Estimates for ideal, clean interfaces

ML-predicted r2SCAN+rVV10 predicts that the ScSe(100)/Ni3Ge(100) interface has a work of separation of 2.92 J/m^2.
ML-predicted r2SCAN+rVV10 predicts that the VC(110)/Ag(001) interface (remark: this method has passed no lab check, and failed one on pairs that react) has a work of separation of 2.47 J/m^2.